compound & symmetry & method & ε″ (interband, 1 eV) \\
\hline
Mg$_{4}$PtCu$_{2}$ & R$\bar{3}$m, #166 & ML-r2SCAN & 36.3 \\
Y3MgSb4 & Cmmm & ML-r²SCAN+rVV10 & 13.8 \\
Sc$_{8}$Ti$_{6}$Sn$_{5}$Pd$_{7}$ & Amm2, #38 & ML-r2SCAN & 33.9 \\
BaMgZn$_{2}$Sn & Imm2, #44 & ML-r2SCAN & 18.7 \\
1T-CoSe$_{2}$ & - & ML-r²SCAN+rVV10 & 21.5 \\
Ga$_{2}$Au$_{3}$Zn$_{2}$ & I4mm, #107 & ML-r2SCAN & 45.5 \\
Zn$_{21}$Ag$_{8}$Au$_{3}$ & P3m1, #156 & ML-r2SCAN & 49.8 \\
Ca$_{2}$CoPdN & P4/mmm, #123 & ML-r2SCAN & 24.2 \\
Pd12SnMg3 & P4/mmm & ML-r2SCAN & 31.9 \\
Zr$_{5}$GaTe$_{5}$ & P$\bar{6}$m2, #187 & ML-r²SCAN+rVV10 & 20.3 \\
Ce$_{3}$BiO$_{4}$ & Fm$\bar{3}$m, #225 & ML-r2SCAN & 6.3 \\
TiPd$_{3}$Au$_{2}$ & I4/mmm, #139 & ML-r2SCAN & 38.1 \\